# Properties predicted by machine learning (not calculations)

| Formula | Functional | ΔHf [eV atom⁻¹] |
|---|---|---|
| vasilite (Pd16S7) | ML-HSE06 | -0.4 |